These calculated values have been blurred a little, so none is exact

Substitutional aluminum on the hafnium sublattice next to a tantalum atom occupying a hafnium site in polar orthorhombic HfO2 was studied in approximate HSE06 (remark: some electrons of Al_Hf–Ta_Hf(-6) may be the host's own; Al_Hf–Ta_Hf(-6) may not be converged; some electrons of Ta_Hf(-5) may be the host's own; Ta_Hf(-5) may not be converged), where its association energy for Al_Hf(-1) + Ta_Hf(-5) → Al_Hf–Ta_Hf(-6) equals -0.38 eV. Within approximate HSE06, Bi on Si's site next to C on Si's site in diamond cubic Si in Fd-3m is found to have a depth of the +1/0 level below the CBM of 0.38 eV. S at a site normally held by N next to a single Ca atom replacing Ga in wurtzite GaN in P63mc was studied in approximate HSE06, where its binding energy for E_F pinned at the valence band's top equals 0.15 eV. Within approximate HSE06, the C-on-Al substitution adjacent to Ge on the Al sublattice in α-Al2O3 (remark: C_Al–Ge_Al(-3) has rearranged away from the named sites; the host may rearrange around C_Al–Ge_Al(-3); C_Al–Ge_Al(-4) can rearrange into a lower defect; C_Al–Ge_Al(-4) has rearranged away from the named sites; the host may rearrange around C_Al–Ge_Al(-4); C_Al–Ge_Al(-4) may not be converged) is found to have a transition level above valence band (-3/-4) of 6.15 eV. Within approximate HSE06, diffusing Hf interstitials with charge +4 in LiTaO3 (rhombohedral) is found to have a migration barrier (within the (0 0 1) plane) of 4.28 eV. A nearest-neighbor pair of a boron vacancy and magnesium at a boron site in c-BN was studied in approximate HSE06 (remark: Mg_B–v_B can rearrange into a lower defect), where its depth of the -2/-3 level below the CBM equals 2.45 eV. Interstitially diffusing Si [+2] in GeO2 in P42/mnm (rutile) was studied in approximate r2SCAN (remark: At the lowest form or the saddle a carrier is only weakly bound, and spreads over much of the supercell), where its rate-limiting migration barrier (along [0 0 1]) equals 1.94 eV. The F_O-Hf_In complex in crystalline InGaZnO4, with Ga and Zn ordered in rows was studied in approximate HSE06, where its binding energy (attraction positive) for F_O(+1) + Hf_In(+1) → F_O–Hf_In(+2) equals -0.17 eV.